Lu1 Na1 O2 (space group I4₁/amd, No. 141), (001) face, from the bulk band edges
functional: ML-DFT (r2SCAN)
valence band maximum below the vacuum level: 4.49 eV

Sr2Bi2O2S3 (space group C2/m), (20-1) surface, from the bulk band edges
functional: ML-DFT (r2SCAN)
valence band maximum below the vacuum level: 4.96 eV

KBiTi2O6 (space group P4mm), (001) surface, from the bulk band edges
functional: ML-hybrid DFT (HSE06)
valence band maximum below the vacuum level: 5.00 eV

Cl1 Hg2 P3 (space group C2/c, No. 15), (111̄) face, from the bulk band edges
functional: ML-hybrid DFT (HSE06)
valence band maximum below the vacuum level: 6.05 eV

Ni1 O11 P4 (space group P2₁/c, No. 14), (203̄) face, from the bulk band edges
functional: ML-hybrid DFT (HSE06)
valence band maximum below the vacuum level: 9.84 eV

Mg4 O7 Y2 (space group Cmce, No. 64), (201) face, from the bulk band edges
functional: ML-hybrid DFT (HSE06)
valence band maximum below the vacuum level: 5.97 eV

Ag1 Al1 Au1 In1 Te4 (space group P1, No. 1), (011) face, from the bulk band edges
functional: ML-hybrid DFT (HSE06)
valence band maximum below the vacuum level: 5.49 eV

Li7VN4 (space group P-43m), (210) surface, from the bulk band edges
functional: ML-hybrid DFT (HSE06)
valence band maximum below the vacuum level: 4.20 eV

Be3 P4 Zn3 (space group Pm, No. 6), (001) face, from the bulk band edges
functional: ML-r2SCAN+rVV10
valence band maximum below the vacuum level: 4.58 eV

O6 Rh1 Sr2 Ta1 (space group I4/m, No. 87), (231) face, from the bulk band edges
functional: ML-DFT (r2SCAN)
valence band maximum below the vacuum level: 4.74 eV

F1 Nd1 O1 (space group P4/nmm, No. 129), (001) face, from the bulk band edges
functional: ML-DFT (r2SCAN)
remark: 4f levels left out
valence band maximum below the vacuum level: 7.15 eV

InGe2CuS4 (space group Cmcm), (041) surface, from the bulk band edges
functional: ML-hybrid DFT (HSE06)
valence band maximum below the vacuum level: 5.31 eV

S6 Sb1 Sc2 Tl3 (space group C2/m, No. 12), (311̄) face, from the bulk band edges
functional: ML-hybrid DFT (HSE06)
valence band maximum below the vacuum level: 4.55 eV

Ag1 Co1 O4 Pt1 (space group Imma, No. 74), (001) face, from the bulk band edges
functional: ML-hybrid DFT (HSE06)
valence band maximum below the vacuum level: 5.98 eV

B2 Na1 Nb1 O6 (space group Cmc2₁, No. 36), (010) face, from the bulk band edges
functional: ML-DFT (r2SCAN)
valence band maximum below the vacuum level: 7.04 eV

KCo5Se8 (space group C2/m), (11-1) surface, from the bulk band edges
functional: ML-hybrid DFT (HSE06)
valence band maximum below the vacuum level: 4.78 eV

Nd2 O13 Te5 (space group P1̄, No. 2), (010) face, from the bulk band edges
functional: ML-hybrid DFT (HSE06)
remark: 4f levels left out
valence band maximum below the vacuum level: 6.65 eV

Au1 H3 Rb1 (space group I4/mmm, No. 139), (001) face, from the bulk band edges
functional: ML-hybrid DFT (HSE06)
valence band maximum below the vacuum level: 4.56 eV

AgCd2AlS4 (space group I-42m), (101) surface, from the bulk band edges
functional: ML-DFT (r2SCAN)
valence band maximum below the vacuum level: 6.18 eV

BaSi(AsO4)2 (space group C2/m), (10-1) surface, from the bulk band edges
functional: ML-hybrid DFT (HSE06)
valence band maximum below the vacuum level: 9.19 eV

Rb2 Se3 Si1 (space group C2/m, No. 12), (132) face, from the bulk band edges
functional: ML-DFT (r2SCAN)
valence band maximum below the vacuum level: 4.60 eV

Er1 Li1 S2 (space group R3̄m, No. 166), (101̄4) face, from the bulk band edges
functional: ML-DFT (r2SCAN)
remark: 4f levels left out
valence band maximum below the vacuum level: 5.51 eV

Li1 P2 S6 V1 (space group P2/c, No. 13), (100) face, from the bulk band edges
functional: ML-r2SCAN+rVV10
valence band maximum below the vacuum level: 6.04 eV

Bi1 F6 Na1 Tl2 (space group P1, No. 1), (101) face, from the bulk band edges
functional: ML-DFT (r2SCAN)
valence band maximum below the vacuum level: 6.25 eV